Estimated by a model fitted to DFT

P63/mmc Ti3Al(0001) on P2/c ZnWO4(110) was studied in ML-r2SCAN+rVV10 (remark: this method failed a lab check: work of separation), where its interfacial work of separation equals 3.1 J m-2.
Within ML-r2SCAN+rVV10, Fd-3m HfMo2(111) on Cmc21 Al4CO4(110) (remark: this method failed a lab check: work of separation) is found to have an interfacial work of separation of 2.29 J m-2.
Y (0001) on a Li3PO4 (010) (lithiophosphate structure) substrate was studied in ML-r2SCAN+rVV10 (remark: this method failed a lab check: a work of adhesion's change between two substrates), where its interfacial work of separation equals 0.78 J m-2.
Within ML-r2SCAN+rVV10, Fm-3m NaF(100) on R-3m KPrTe2(0001) is found to have an interfacial work of separation of 0.24 J m-2.
Within ML-r2SCAN+rVV10, the I4/mmm MoSi2 (001)/Im-3m Ta (110) interface is found to have an interfacial work of separation of 4.75 J m-2.
Within ML-r2SCAN+rVV10, P6222 NbSi2(10-10) on Fddd Ag2SO4(011) (remark: this method failed a lab check: work of separation) is found to have an interfacial work of separation of 2.07 J m-2.
Within ML-r2SCAN+rVV10, the R-3m Ca2PI (10-14)/Pnnm OsAs2 (101) interface is found to have an interfacial work of separation of 1.11 J m-2.
Within ML-r2SCAN+rVV10, the Pm-3n Nb3Te (110)/I-42d ZnSnSb2 (110) interface (remark: this method failed a lab check: work of separation) is found to have an interfacial work of separation of 3.14 J m-2.
Ir (111) on a BaWO4 (001) (scheelite structure) substrate was studied in ML-r2SCAN+rVV10 (remark: this method failed a lab check: a work of adhesion's change between two substrates), where its interfacial work of separation equals 0.83 J m-2.
the P-6m2 InSe (0001)/P-3m1 MgI2 (0001) interface was studied in ML-r2SCAN+rVV10, where its interfacial work of separation equals 0.22 J m-2.
Within ML-r2SCAN+rVV10, CuZn(110) on SrO(001) (rock salt structure) (remark: this method failed a lab check: a work of adhesion's change between two substrates) is found to have an interfacial work of separation of 0.9 J m-2.
Within ML-r2SCAN+rVV10, the I41/amd Sn (110)/P63/m Ti3Se4 (10-10) interface is found to have an interfacial work of separation of 1.17 J m-2.